ML estimates for real and hypothetical materials (not simulated directly):

tetragonal Sr4As2N (I4/mmm), (100) face
functional: ML-r2SCAN+rVV10
work function: 2.6 eV